formula, symmetry, case, functional, remark, result
GdLaO3, Fdd2, -, ML-r2SCAN, -, formation energy -3.7 eV per atom
Nb2Mn2O7, C2/m, -, ML-r2SCAN+U, -, valence-band hole effective mass 5 m_0
"amorphous AlSiYOxNy (Al:Si:Y = 50:45:5, O:N = 70:30)", -, -, ML-r2SCAN, a learned potential made the glass, static dielectric constant 8
CrZrTiO6, P42nm, -, ML-r2SCAN+U, -, formation energy -3.0 eV per atom
CaNiC2O6, R-3, -, ML-r2SCAN+U, -, CBM effective mass 7 m_0
YMg3Zn3Ga2, P1, -, ML-r2SCAN, -, shear modulus μ 39 GPa
Hf9GeSi4, I4/mcm, "neutral Hf vacancy, Hf-rich", ML-r2SCAN, -, formation enthalpy 2.4 eV
(11-20)-oriented PrK3O3 surface, P6_3/m, -, ML-r2SCAN, 4f levels left out, E_vac − E_VBM 2.8 eV
MnSb(10-10) (P6_3/mmc) on a ZnGeAs2(110) (I-42d) substrate, -, -, ML-r2SCAN+rVV10 with HSE06 band edges, this method failed a lab check, n-type barrier height 0.6 eV
CuAg2In, P4/mmm, "neutral point defect V_In, indium-rich environment", ML-r2SCAN, -, formation enthalpy 0.6 eV
CuScS2, P3m1, Ta on Sc's site, ML-HSE06, further charges may be stable, (0/-) defect level above the top of the valence band 1.9 eV
Ta3Al5La2Sr6O24, R-3m, -, ML-r2SCAN, -, formation energy -3.4 eV per atom